formula  symmetry  system  theory  remark  result
Ag3Cu2F13Sr2Zn  P1, no. 1  -  ML-r2SCAN+U  -  ΔEf -2.4 eV atom⁻¹
Ru(0001) on NaF(110) (rock salt structure)  -  -  ML-r2SCAN+rVV10 with HSE06 band edges  -  n-type Schottky barrier 3.6 eV
BaPd2Bi intermetallic  Pnma, no. 62  (102) facet  ML-DFT-r2SCAN  -  work function φ 2.9 eV
film of Ti3Re on a-Al2O3, interfacial oxygen 7 nm⁻²  -  -  ML-DFT-r2SCAN  a learned potential made the glass; this method failed a lab check  eWF 3.7 eV